All results below come from a machine-learned surrogate that estimates what the named method would give; none is a calculation or measurement. Some random noise has been added.

Within the surrogate HSE06 approximation, the neutral complex binding energy for one Ru atom in an interstitial position and Be substituting for B on neighbouring sites in bulk hexagonal BN takes the value 4.72 eV.
Next is the Na interstitial at the Ir (fcc)/Si(001) interface (remark: an idealized interface), where surrogate r2SCAN puts the solute segregation energy (energy with the dopant at its preferred interface site less that with it in the semiconductor) at about -2.1 eV.
Checked the surrogate r2SCAN best-site segregation energy (interface minus semiconductor interior) for the Au interstitial located at the Si(001)/Yb boundary (remark: an idealized interface) and got -4.30 eV.
The surrogate HSE06 value of the pair binding energy (energy of the isolated neutral defects minus that of the neutral pair) for BAs (F-43m) containing the F-on-As substitution and F occupying one As site as nearest neighbours is 1.31 eV.
Here the relaxed interfacial work of separation for V(110) bonded to orthorhombic perovskite-type LaInO3(100) with H at 7.4 atoms per nm² in between (remark: not checked against measurements) is given by surrogate r2SCAN as about 2.4 J/m².
Going by surrogate r2SCAN, the minimum segregation energy (interface minus semiconductor interior, at the most favourable site) for the Ni interstitial at the interface between Re and Si(110) (remark: an idealized interface) should be -1.70 eV.
If you need the separation energy per unit area (after relaxation, impurity kept on the side that minimizes the energy) for a film of Tl(0001) on MnP-type PtSi(011) with H at a dose of 1.0e15 cm^-2 at the interface (remark: this method has passed no lab check, and failed one on pairs that react), surrogate r2SCAN+rVV10 gives 0.7 J/m².
Question: For C (Fd-3m) containing the N_i defect and a substitutional Li atom as nearest neighbours (remark: all defects neutral), what is the binding energy in surrogate HSE06? Answer: 7.3 eV.
The surrogate HSE06 association energy (energy released on pairing, with all species neutral) for HfSiO4 (I41/amd) with substitutional Mn on the Hf site sitting right next to Al at an interstitial site is 7.6 eV.
Result for substitutional P on the O site paired with the O monovacancy at nearest-neighbour distance in Y2O3, surrogate HSE06 level, neutral binding energy (referenced to the two isolated neutral defects, positive if pairing is favoured): 4.83 eV.
Modelling substitutional Bi on the Si site at the interface of Si(001) with an overlayer of amorphous HfTiO4 (remark: an idealized interface; a learned potential made the glass) with surrogate r2SCAN, one finds that the segregation energy (final minus initial energy as the dopant leaves the semiconductor interior for the best interface site) is about -0.4 eV.
Surrogate HSE06 puts the pair binding energy (neutral charge states, negative if unbound) for a pair of adjacent defects in hexagonal La2O3 comprising the Hf interstitial and a vacant La site at 9.0 eV.
For the Cl interstitial in the first coordination shell of Cd substituting for Cu in cuprite Cu2O (remark: all defects neutral), the defect-defect binding energy expected from surrogate HSE06 is 2.0 eV.
Surrogate r2SCAN | the Be_Si substitutional defect at the interface of amorphous Dy0.9Si0.1O1.55 on SiGe(001) (remark: an idealized interface; a learned potential made the glass) | best-site segregation energy (interface minus semiconductor interior) | -0.39 eV
We report the surrogate r2SCAN relaxed adhesion energy (work per area to split the interface, minimized over which surface keeps the impurity) for Fe(110) on Zr-ended ZrB2(0001) (aluminium diboride structure) with 0.44 ML of Cl trapped beneath the film (remark: not checked against measurements) as 0.4 J/m2.
